Predictions of a model fitted to DFT for materials that may not exist (not simulated directly)

ML-r²SCAN+rVV10 with HSE06 band edges run on AgRbS3Th [Cmcm, #63], Nb substitutional on Th (remark: further charges may be stable) finished: E(1+/0) - E_VBM = 1.48 eV
ML-r²SCAN with HSE06 band edges run on In3O6Sc [Ia-3, #206], F substitutional on O (remark: further charges may be stable) finished: E(1+/0) - E_VBM = 3.30 eV
ML-r²SCAN with HSE06 band edges run on Ca6YN5 [P63/mcm], Y on Ca's site (remark: further charges may be stable) finished: E(1+/0) - E_VBM = 1.70 eV
ML-HSE06 run on O2Ti [P42/mnm, #136], Nb substitutional on Ti (remark: further charges may be stable) finished: E(1+/0) - E_VBM = 3.14 eV
ML-r²SCAN+rVV10 with HSE06 band edges run on La2Se3 [Fddd, #70], La self-interstitial (remark: further charges may be stable) finished: E(1+/0) - E_VBM = 2.32 eV
ML-HSE06 run on GaO4Ta [P2/c, #13], Ga self-interstitial (remark: further charges may be stable) finished: E(1+/0) - E_VBM = 4.74 eV
ML-DD-RSH-CAM run on Ba2CdO3 [Cmmm, #65], vacancy on the O sublattice (remark: further charges may be stable) finished: E(1+/0) - E_VBM = 3.01 eV
ML-r²SCAN+rVV10 with HSE06 band edges run on CuInSe4Si [I-4, #82], antisite Si on the In sublattice (remark: further charges may be stable) finished: E(1+/0) - E_VBM = 1.78 eV
ML-DD-RSH-CAM run on NaSe2Y [P212121, #19], Na self-interstitial (remark: further charges may be stable) finished: E(1+/0) - E_VBM = 3.07 eV
ML-HSE06 run on Si7GeS16 [R-3m], interstitial S (remark: further charges may be stable) finished: E(1+/0) - E_VBM = 0.58 eV
ML-HSE06 run on S3Sb2 [P-1, #2], F substitutional on S (remark: further charges may be stable) finished: E(1+/0) - E_VBM = 1.44 eV
ML-r²SCAN with HSE06 band edges run on Ga2O5Zr [Cmcm, #63], F substitutional on O (remark: further charges may be stable) finished: E(1+/0) - E_VBM = 4.90 eV